Machine-learning estimates, not calculations

Compound, Theory, Remark, W_sep [J/m^2]
Pnnm Zr2Se(110) on P63mc CdS(11-20), ML-predicted r2SCAN+rVV10, this method failed a lab check: work of separation, 2.16
ditungsten boride (001) grown on PtIn2(111), ML-predicted r2SCAN+rVV10, -, 2.96
silver(111) grown on scandium aluminate (100), ML-predicted r2SCAN+rVV10, this method failed a lab check: work of separation, 0.94
P63/mmc Re(10-10) on Pa-3 PdSb2(111), ML-predicted r2SCAN+rVV10, -, 2.89
R-3m KLaTe2(0001) on Fm-3m Be2C(111), ML-predicted r2SCAN+rVV10, -, 0.15
Rh(111) on ZrO2(110) (polar orthorhombic hafnia structure), ML-predicted r2SCAN+rVV10, this method failed a lab check: a work of adhesion's change between two substrates, 1.81
tantalum disulfide (0001) grown on zirconium(0001), ML-predicted r2SCAN+rVV10, -, 4.31
Cu3Sn(021) grown on strontium fluoride (111), ML-predicted r2SCAN+rVV10, this method failed a lab check: work of separation, 0.38
tantalum disulfide (0001) grown on sodium(110), ML-predicted r2SCAN+rVV10, -, 1.77
AlGaN2(010) [wurtzite (10-10)] grown on scandium niobate (010), ML-predicted r2SCAN+rVV10, -, 1.74
aluminum(001)/cuprous oxide (111), ML-predicted r2SCAN+rVV10, this method failed a lab check: a work of adhesion's change between two substrates, 2.33
dinickel germanide (001) grown on CuBSe2(101), ML-predicted r2SCAN+rVV10, this method failed a lab check: work of separation, 2.12
Im-3m Nb(100) on Fm-3m ErSb(100), ML-predicted r2SCAN+rVV10, -, 2.39
aluminum(110) grown on cesium bromide (100), ML-predicted r2SCAN+rVV10, this method failed a lab check: work of separation, 0.29
Ta3AlC2(0001) grown on tetrairon nitride (111), ML-predicted r2SCAN+rVV10, -, 5.27
YIr2(110) grown on Li2CeP2(10-11), ML-predicted r2SCAN+rVV10, this method failed a lab check: work of separation, 2.64
Pm-3m YAg(100) on P63/mcm Ta5N6(10-10), ML-predicted r2SCAN+rVV10, -, 4.7
rubidium auride oxide (100) grown on thorium oxysulfide (001), ML-predicted r2SCAN+rVV10, -, 0.61
Hf3Ge2(110) grown on pentamolybdenum trisilicide (100), ML-predicted r2SCAN+rVV10, -, 4.25
Tl(0001) on ZrO2(210) (polar orthorhombic hafnia structure), ML-predicted r2SCAN+rVV10, this method failed a lab check: a work of adhesion's change between two substrates, 0.61
diplatinum silicide (112) grown on Sr2Sn(001), ML-predicted r2SCAN+rVV10, this method failed a lab check: work of separation, 2.17
iridium(111) grown on tungsten ditelluride (001), ML-predicted r2SCAN+rVV10, -, 1.46
Nb(110) on Y2SiO5(−111) (X2 oxyorthosilicate structure), ML-predicted r2SCAN+rVV10, this method failed a lab check: a work of adhesion's change between two substrates, 1.5
Fm-3m Ir2P(111) on I4/m Hf5Te4(110), ML-predicted r2SCAN+rVV10, -, 2.01
Pt(001) on MoB(112) (α-MoB structure), ML-predicted r2SCAN+rVV10, "this method has passed no lab check, and failed one on pairs that react", 4.59
CdZnTe2(100) [zincblende (110)] grown on scandium vanadate (100), ML-predicted r2SCAN+rVV10, -, 0.5
Bi4Se3(0001) grown on cubic zinc sulfide (111)B, ML-predicted r2SCAN+rVV10, this method failed a lab check: work of separation, 0.47
Hf5Si3(0001) grown on neodymium oxide (01-11), ML-predicted r2SCAN+rVV10, this method failed a lab check: work of separation, 1.95
LaRh2(110) grown on NbPd3(101), ML-predicted r2SCAN+rVV10, -, 4.13
molybdenum mononitride (10-10) grown on NbRh3(110), ML-predicted r2SCAN+rVV10, -, 4.42
strontium(10-10) grown on RuIn3(001), ML-predicted r2SCAN+rVV10, this method failed a lab check: work of separation, 1.76
P-3m1 NiTe2(0001) on F-43m GaP(100), ML-predicted r2SCAN+rVV10, this method failed a lab check: work of separation, 0.42